crystal	functional	remark	energy of formation from the elements [eV/atom]
amorphous Ti41Te39S20	ML-r2SCAN+rVV10	a learned potential made the glass	-0.75